{"formula": "AgMn3Si2S8", "sg": "R3m", "xc": "ML-r2SCAN meta-GGA", "shear modulus [GPa]": 23.1}
{"formula": "LiNdCu₂P₂", "sg": "P3̄m1", "xc": "ML-r2SCAN meta-GGA", "phonon-limited resistivity at 300 K [μΩ cm]": 39.0}
{"formula": "Au (001) bonded to K-terminated KMgF₃ (001) (cubic perovskite structure)", "xc": "ML-r2SCAN+rVV10", "remark": "this method failed a lab check", "work of separation [J/m²]": 0.35}
{"formula": "Y₁₂Bi₃PO₂₈", "sg": "C2/m", "xc": "ML-r2SCAN meta-GGA", "hole mass [m_e]": 5.3}